Estimates, from a fitted model

Columns: ML-estimated lattice component of the thermal conductivity [W/m·K]; ML-estimated thermal conductivity [W/(m K)]; ML-estimated Debye temperature [K]
Rb0.15Ag0.85BiS2: 0.52 0.428 185
Cd3Eu3Sb2P2: 1.06 1.36 210
Bi2Zn2Yb: 2.15 1.92 164
MnLiC2 (P4/nmm): 19.5 18.6 596
TiEu4P4: 2.64 1.87 268
Ca2Sb2Yb (P-3m1): 1.94 1.83 223
MgCa2P2: 2.97 2.96 415
LuAlPd: 4.42 22.5 241
Pb0.77Sn0.23S: 0.71 0.66 199
GaAlGe2: 4.27 12.1 296
Fe2.97Co0.03Si (Fm-3m): 8.2 19.8 493
Eu5Al2Sb6: 1.15 1.25 196
InO: 17.1 21.2 274
K5GeAs3: 0.59 1.00 195
Ni9Mn3Nd2P7: 4.39 5.7 406
B0.1Ga0.9As: 15.2 8.9 352